ML estimates for real and hypothetical materials (not simulated directly):

When ScAl2N3 (space group Imm2) is calculated with ML-r²SCAN shifted to the HSE06 gap, the estimated absorption onset energy minus bandgap is 0.449 eV.
We ran ML-r²SCAN+U+rVV10 shifted to the HSE06 gap on Mg5Ga4NiCl24 (space group F-43m) and found that its estimated absorption onset energy minus bandgap is 0.240 eV.
We ran ML-r²SCAN shifted to the HSE06 gap on ordered CdTe0.8S0.2 (space group Imm2) and found that its estimated absorption onset energy minus bandgap is 0.069 eV.
When CsK3Li2Te3Se12 (space group Cc) is calculated with ML-r²SCAN+rVV10 shifted to the HSE06 gap, the estimated absorption onset energy minus bandgap is 0.121 eV.
We ran ML-r²SCAN+rVV10 shifted to the HSE06 gap on CdBi4Te5Se2 (space group Pmc21) and found that its estimated absorption onset energy minus bandgap is 0.248 eV.
We ran ML-r²SCAN shifted to the HSE06 gap on LiZrS2F (space group P21/m) and found that its estimated absorption onset energy minus bandgap is 0.321 eV.
When AuFSe2 (space group P42/m) is calculated with ML-r²SCAN+rVV10 shifted to the HSE06 gap, the estimated absorption onset energy minus bandgap is 0.544 eV.
When Tl4CoO4 (space group P-1) is calculated with ML-r²SCAN+U shifted to the HSE06 gap, the estimated absorption onset energy minus bandgap is 0.219 eV.
When CuC3N4H5S (space group P21/c) is calculated with ML-r²SCAN+rVV10 shifted to the HSE06 gap, the estimated absorption onset energy minus bandgap is 0.104 eV.
We ran ML-r²SCAN+rVV10 shifted to the HSE06 gap on K2NpPuS4 (space group P2/m) and found that its estimated absorption onset energy minus bandgap is 0.170 eV.
When CoPd2F9 (space group C2) is calculated with ML-r²SCAN+U shifted to the HSE06 gap, the estimated absorption onset energy minus bandgap is 0.078 eV.
We ran ML-r²SCAN+rVV10 shifted to the HSE06 gap on Li8OBr3Cl3 (space group R-3m) and found that its estimated absorption onset energy minus bandgap is 0.200 eV.
When TlNbO3 (space group P-31c) is calculated with ML-r²SCAN+rVV10 shifted to the HSE06 gap, the estimated absorption onset energy minus bandgap is 0.878 eV.
When SnAt2 (space group P-3m1) is calculated with ML-r²SCAN+rVV10 shifted to the HSE06 gap, the estimated absorption onset energy minus bandgap is 0.209 eV.
We ran ML-r²SCAN+rVV10 shifted to the HSE06 gap on K3NbSe4 (space group I-43m) and found that its estimated absorption onset energy minus bandgap is 0.036 eV.
We ran ML-r²SCAN+rVV10 shifted to the HSE06 gap on LaCeH2Cl4 (space group P-6m2) and found that its estimated absorption onset energy minus bandgap is 0.182 eV.
We ran ML-r²SCAN shifted to the HSE06 gap on Ca3H5I (space group Cmcm) and found that its estimated absorption onset energy minus bandgap is 0.770 eV.
When CdSn2F6 (space group P-3) is calculated with ML-r²SCAN+U+rVV10 shifted to the HSE06 gap, the estimated absorption onset energy minus bandgap is 0.227 eV.
We ran ML-r²SCAN shifted to the HSE06 gap on Cs3AgGe4 (space group Pmmn) and found that its estimated absorption onset energy minus bandgap is 0.164 eV.
When Ac3Al3SiC2O15 (space group Pc) is calculated with ML-r²SCAN shifted to the HSE06 gap, the estimated absorption onset energy minus bandgap is 0.562 eV.
When Ga2AsPO7 (space group P321) is calculated with ML-r²SCAN shifted to the HSE06 gap, the estimated absorption onset energy minus bandgap is 0.351 eV.
We ran ML-r²SCAN shifted to the HSE06 gap on In4Sn3O12 (space group P1) and found that its estimated absorption onset energy minus bandgap is 0.408 eV.
When TlGaW2O8 (space group Pnma) is calculated with ML-r²SCAN+U shifted to the HSE06 gap, the estimated absorption onset energy minus bandgap is 0.123 eV.
We ran ML-r²SCAN+rVV10 shifted to the HSE06 gap on KRb2GaSe3 (space group P21/m) and found that its estimated absorption onset energy minus bandgap is 0.173 eV.
We ran ML-r²SCAN shifted to the HSE06 gap on InSbTe2H2O10 (space group C2/c) and found that its estimated absorption onset energy minus bandgap is 0.329 eV.
When SrAgAs (space group Pnma) is calculated with ML-r²SCAN shifted to the HSE06 gap, the estimated absorption onset energy minus bandgap is 0.128 eV.
When RbNa2CuO2 (space group R-3) is calculated with ML-r²SCAN shifted to the HSE06 gap, the estimated absorption onset energy minus bandgap is 0.423 eV.
We ran ML-r²SCAN+rVV10 shifted to the HSE06 gap on RbKGa2F8 (space group R-3) and found that its estimated absorption onset energy minus bandgap is 0.159 eV.
When C12H8F2OSe (space group P-1) is calculated with ML-r²SCAN+rVV10 shifted to the HSE06 gap, the estimated absorption onset energy minus bandgap is 0.060 eV.
When FrSmNb2O7 (space group P4/mmm) is calculated with ML-r²SCAN shifted to the HSE06 gap (remark: 4f levels left out), the estimated absorption onset energy minus bandgap is 1.086 eV.
We ran ML-r²SCAN+rVV10 shifted to the HSE06 gap on RaSZnTe2Se (space group Cmcm) and found that its estimated absorption onset energy minus bandgap is 0.516 eV.
We ran ML-r²SCAN shifted to the HSE06 gap on Sm15Tc6Pd4O45 (space group P-1) (remark: 4f levels left out) and found that its estimated absorption onset energy minus bandgap is 0.035 eV.